# Neural-network predictions for real and hypothetical materials (not simulated directly)

formula	symmetry	case	functional	remark	result
amorphous TiTaBLaOx (Ti:Ta:B:La = 36:30:23:11)	-	-	ML-r2SCAN	a learned potential made the glass	static relative permittivity ε_r 19
Ag2 In1 O6 Sb1	#48	-	ML-r²SCAN+rVV10	-	effective mass of a hole (m*_h) 4 m0
scandium niobium nitride (Sc₃NbN₄)	#13	-	ML-r2SCAN	-	bulk modulus K 244 GPa
WSi₂(110)/In(101) interface	-	-	ML-r²SCAN+rVV10	this method failed a lab check	W_sep 1.8 J/m2
amorphous Si45La33Mg22 oxide	-	-	ML-r2SCAN	a learned potential made the glass	estimated band gap including tail states 4.5 eV
Ca1 Ge2 I6	#162	-	ML-r²SCAN+U+rVV10	without LO-TO splitting	highest-frequency Γ mode without LO–TO splitting 194 1/cm
hexagonal PtSn(101̄1) contact on trigonal CaZn₂P₂(0001)	-	-	ML-r²SCAN+rVV10 with HSE06 band edges	this method failed a lab check	φ_Bn 1.0 eV
K8CaSb2Te2	Imm2	F on Te's site	ML-r²SCAN with HSE06 band edges	further charges may be stable	(0/+) CTL above the VBM 1.2 eV
scandium bismuth oxide (ScBi₃O₆)	#15	-	ML-r²SCAN, quasi-harmonic to first order	-	average linear CTE at 300 K (r2SCAN) 10 ppm/K
SnO monolayer contacted by Au(111)	-	-	ML-r²SCAN+rVV10	-	energy per unit area to separate the interface into unrelaxed slabs 1.1 J/m2
Ba1 Cl1 Ir1 O2	#63	-	ML-r2SCAN	-	shear elastic modulus 28 GPa
MgZnSi2As4	I-4	Mg vacancy, in the growth that favours it most	ML-r²SCAN with HSE06 band edges	further charges may be stable	formation energy (E_F = E_g/2) 1.3 eV
HfAl₃ contact on AlGaN₂(0001̄)	-	-	ML-r²SCAN with HSE06 band edges	this method failed a lab check	φ_Bn 1.5 eV
amorphous Al–Ge–Se–S (31 at.% Al, 16 at.% Ge, 20 at.% Se and 33 at.% S)	-	-	ML-r²SCAN with HSE06's shift	a learned potential made the glass; this method failed a lab check	estimated optical gap E_opt from Tauc extrapolation 2.0 eV
magnesium nickel rhodium boride (Mg₂NiRh₅B₂)	#127	(110) slab	ML-r2SCAN	-	vacuum work function 4.3 eV
potassium neptunium tin sulfide (K₃NpSn₂S₆)	#12	-	ML-HSE06	-	estimated band gap 0.2 eV